Surrogate-model predictions

With surrogate r2SCAN+rVV10, we obtain for a film of Ti2InN(0001) on CsICl2(10-11) (remark: this method failed a lab check: work of separation) a separation work of 2.59 J m⁻².